At the ML-r2SCAN+D3 level, amorphous S28Si27Ge21Te14Sb10 (remark: a learned potential made the glass) shows an E_form of -0.12 eV/atom. According to ML-r2SCAN, Sn4GeSbI [F222] has a bulk modulus K of 28.6 GPa. According to ML-r2SCAN, LaSi2 deposited on N-terminated diamond(110) has an interfacial energy per unit area (γ_int) of 4.48 J/m2. According to an ML model of a learned potential, amorphous S61As19Si11Ga9 has a mass per unit volume of 2.61 g cm⁻³.